Surrogate-model predictions

{"compound": "4H-SiC", "system": "Al_Si-N_i complex", "method": "estimated HSE06", "remark": "shallow levels aren't counted", "position of the +1/0 level above the VBM [eV]": 0.53}
{"compound": "α-Al2O3", "space_group": "R-3c", "system": "S-on-O substitution next to P substituting for Al", "method": "ML-HSE06", "remark": "shallow levels aren't counted", "transition level above valence band (-2/-4) [eV]": 7.41}
{"compound": "monoclinic HfO2", "system": "one C atom in place of a host O atom with the W_Hf substitutional defect as its nearest neighbour", "method": "surrogate HSE06", "binding energy of the 0 complex [eV]": 2.81}